## intermetallic Ti7Ni6 (space group R-3m), (10-14) slab
ML-r2SCAN results
surface energy: 2.30 J/m2

## mercury zinc selenide HgZn4Se5 (space group I-4m2), Se_i migration, path: the easiest
ML-HSE06 on a learned potential's paths results
migration barrier: 0.33 eV

## GeOsSe (space group Pmn21), (110) surface
ML-r2SCAN+rVV10 results
ionization potential: 4.94 eV

## In0.5Ga0.5As0.5P0.5/In0.1875Ga0.8125As0.3125P0.375Sb0.3125 on GaAs(001)
ML-HSE06 + SOC results
remark: this method failed a lab check
electron barrier from the first layer into the second: 0.22 eV